Neural-network predictions for real and hypothetical materials (not first-principles results)

According to ML-RPBE, the (31-1) surface of MnLa2Se2S2 (Cm) has an energy of hydrogen adsorption with the revised Perdew–Burke–Ernzerhof (RPBE) functional of 0.67 eV. At the ML-BEEF-vdW, on RPBE's structures level, the (310) surface plane of Ti<sub>8</sub>OGe<sub>3</sub> (C2/m, no. 12) shows a BEEF-vdW hydrogen adsorption energy E<sub>ads</sub> of -1.22 eV. According to ML-RPBE, the (105) surface plane of mercuric sulfide (HgS) (I4<sub>1</sub>md, no. 109) has a ΔE<sub>ads</sub>(CO) at the RPBE level of -0.03 eV. At the ML model of the study of adsorption in HSE06+D4 (starting from r2SCAN's structures) level, the (100) surface plane of Cu<sub>7</sub>Se<sub>4</sub> (P-43m, no. 215) shows a hydrogen adsorption energy E<sub>ads</sub> at the HSE06-D4 level of -0.17 eV. At the ML model of the study of adsorption in HSE06+D4 (starting from r2SCAN's structures) level, the (100) surface of Rh3GaBi2 (Cmcm) shows a HSE06-D4 adsorption energy of CO of -2.15 eV. At the ML-RPBE level, the (001) surface plane of Be<sub>2</sub>B<sub>2</sub>O<sub>5</sub> (Pna2<sub>1</sub>, no. 33) shows a ΔE<sub>ads</sub>(OH) at the RPBE level of 1.63 eV. At the ML model of the study of adsorption in HSE06+D4 (starting from r2SCAN's structures) level, the (001) surface plane of Cu<sub>3</sub>Pb (Pmmn, no. 59) shows a hydrogen adsorption energy E<sub>ads</sub> at the HSE06-D4 level of -0.27 eV. According to ML-r²SCAN, the (010) surface plane of magnesium germanium nitride (MgGeN<sub>2</sub>) (Pna2<sub>1</sub>, no. 33) has a H adsorption energy (r2SCAN) of -0.59 eV. At the ML-r²SCAN level, the (131) surface plane of Pd<sub>2</sub>TiTe<sub>6</sub> (C2/m, no. 12) shows an E<sub>ads</sub> of OH (r2SCAN) of 0.04 eV. At the ML-r²SCAN level, the (100) surface plane of LuGaO<sub>3</sub> (Pnma, no. 62) shows an O adsorption energy (r2SCAN) of 2.25 eV. According to an ML model of the study of adsorption in HSE06 (starting from r2SCAN+rVV10's structures), the (110) surface plane of indium(III) nitride (InN) (F-43m, no. 216) has a H adsorption energy (HSE06) of -1.01 eV. At the ML-RPBE level, the (111) surface of Y2AlBr3 (P-4m2) shows an energy of carbon adsorption with the revised Perdew–Burke–Ernzerhof (RPBE) functional of 2.80 eV. According to an ML model of the study of adsorption in HSE06+D4 (starting from r2SCAN+rVV10's structures), the (11-1) surface plane of Sc<sub>4</sub>CoRh (C2/c, no. 15) has a hydrogen adsorption energy E<sub>ads</sub> at the HSE06-D4 level of -1.10 eV. At the ML-r²SCAN level, the (130) surface plane of Ca<sub>2</sub>HgP<sub>2</sub> (Cmc2<sub>1</sub>, no. 36) shows a H adsorption energy (r2SCAN) of 0.14 eV. At the ML-RPBE level, the (112) surface plane of TiMo<sub>5</sub>Pd<sub>2</sub>C<sub>2</sub> (Cmcm, no. 63) shows a ΔE<sub>ads</sub>(CO) at the RPBE level of -1.91 eV. At the ML model of the study of adsorption in HSE06 (starting from r2SCAN's structures) level, the (100) surface plane of Zr<sub>4</sub>Ge<sub>5</sub>As (Cmcm, no. 63) shows a H adsorption energy (HSE06) of -0.30 eV.